Machine-learning estimates, not calculations

At the ML-estimated HSE06 level, Sc at a Si site paired with an extra, interstitial Mn atom in 4H-SiC (remark: shallow levels aren't counted) shows a position of the 0/-1 level above the VBM of 2.57 eV.
At the ML-predicted HSE06 level, Si at a site normally held by Ga with Sc occupying one Ga site as its nearest neighbour in beta-Ga2O3 shows a binding energy for E_F pinned at mid-gap of 0.07 eV.
According to ML-predicted HSE06, a complex of antimony at a zirconium site and an antimony atom occupying a zirconium site in HfZrO4 (space group Pc) (an ordered alloy) (remark: shallow levels aren't counted) has a E(0/-2) − E_VBM of 4.05 eV.
According to estimated HSE06, Ca on Al's site next to interstitial Na in corundum (Al2O3) has an association energy for Ca_Al(+1) + Na_i(+1) → Ca_Al–Na_i(+2) of 0.08 eV.
At the surrogate r2SCAN level, N substituting Si and migrating via a Si vacancy in NiSi2 (fluorite-type) shows a migration energy of 1.76 eV.
At the ML-predicted HSE06 level, Sc on Ge's site next to interstitial H in rutile GeO2 (remark: shallow levels aren't counted) shows a thermodynamic charge transition level (+1/0) from the valence band of 0.23 eV.
At the ML-predicted HSE06 level, Zr on In's site next to interstitial Li in zinc-blende InP shows a binding energy of the +2 complex of -0.32 eV.
At the estimated HSE06 level, a missing Si atom beside a Ba atom occupying a Si site in low quartz (SiO2) (remark: shallow levels aren't counted) shows a transition level for 0/-1 relative to the VBM of 3 eV.
According to estimated HSE06, Pt on interstitial sites, q = +2 in Si3N4 (β-phase) has a diffusion barrier of 0.69 eV.
According to ML-HSE06, B at a Sn site next to Zn in place of one Sn atom in rutile SnO2 (remark: shallow levels aren't counted) has a thermodynamic -1/-2 level above the valence band of 1.68 eV.
According to ML-predicted HSE06, Si on O's site next to a vacancy of O in HfO2 (space group Pca21) (remark: shallow levels aren't counted) has a location of ε(+2/0) above the valence band edge of 2.98 eV.
At the ML-r2SCAN level, interstitially diffusing Si in charge state +2 in litharge-type SnO shows an activation energy for migration of 1.1 eV.
According to ML-HSE06, a nearest-neighbor pair of phosphorus at a zinc site and germanium at a zinc site in wurtzite ZnO (space group P63mc) has a binding energy (positive if they attract) (Ge_Zn(+1) + P_Zn(+1) → Ge_Zn–P_Zn(+2)) of -0.17 eV.
At the ML-estimated HSE06 level, Mn on Ga's site next to Sr on Ga's site in wurtzite GaN (remark: shallow levels aren't counted) shows a E(-1/-2) − E_VBM of 2.43 eV.
According to ML-predicted HSE06, the Sn_Ge-V_Si pair in zinc-blende SiGe (an ordered alloy) has a binding energy at E_F = the valence band's top of 0.72 eV.
According to ML-predicted r2SCAN, Lu substituting Si and migrating via a Si vacancy with charge +1 in Si (diamond-cubic) has a hopping barrier for long-range diffusion of 2.33 eV.
According to estimated HSE06, a single La atom replacing Zr next to S occupying one O site in monoclinic ZrO2 (remark: shallow levels aren't counted) has a position of the -1/-2 level above the VBM of 5.2 eV.
At the estimated HSE06 level, the nearest-neighbour configuration of the Cr_i defect and the N_i defect in wurtzite AlN shows a fixed-charge binding energy for Cr_i(+1) + N_i(0) → Cr_i–N_i(+1) of 2.1 eV.
At the ML-predicted r2SCAN level, F atom at an interstitial site in the +1 charge state in TiO2 (space group I41/amd) (anatase) shows a migration enthalpy of 1.55 eV.
According to surrogate r2SCAN, the +2 state of Si in interstitial configuration in bixbyite Y2O3 has a kinetic barrier to long-range diffusion of 1.64 eV.